Predictions of a model fitted to DFT for possibly hypothetical materials (not simulated directly):

ML-r²SCAN with HSE06 band edges predicts that Hf$_3$Si$_2$ on top of SiGe(110) (remark: this method failed a lab check) has an n-type SBH of 0.55 eV. ML-DFT (r2SCAN) gives the (0001) surface of Sc2Cu7 (space group R-3m) a work function of 3.64 eV.